Surrogate-model predictions

ML-predicted HSE06 gives substitutional Si on the O site directly beside the Ta_Hf substitutional defect in polar orthorhombic HfO2 (remark: shallow levels aren't counted) a transition level above valence band (+7/+5) of 1.95 eV.